These calculated values have been blurred a little, so none is exact

## B4 ZnO, Ga(Zn)–Cu(Zn) pair
approximate HSE06 results
binding energy of the complex (energy released on pairing) for neutral defects: 0.1 eV

## bixbyite In2O3, F(i)–C(O) pair
approximate HSE06 results
remark: C_O–F_i(+3) can rearrange into a lower defect; C_O–F_i(+3) may not be converged; the host may rearrange around C_O(+4); F_i can rearrange into a lower defect
binding energy of the complex (energy released on pairing) for C(O) (q = +4) + F(i) (q = -1) ⇌ (C(O)–F(i)) (q = +3): 1.33 eV

## ordered Hf0.5Zr0.5O2 (Pc), Y(Hf)–W(Hf) pair, ordered alloy structure
approximate HSE06 results
remark: the host may rearrange around Y_Hf(+1)
binding energy of the complex (energy released on pairing) for Fermi level at the host's own trapped hole's level: -0.08 eV

## β-Ga2O3, V(Ga)–In(Ga) pair
approximate HSE06 results
remark: In_Ga–v_Ga(-3) may not be converged; In_Ga–v_Ga can rearrange into a lower defect; v_Ga can rearrange into a lower defect
binding energy of the complex (energy released on pairing) for In(Ga) (q = 0) + V(Ga) (q = -3) ⇌ (In(Ga)–V(Ga)) (q = -3): 0.17 eV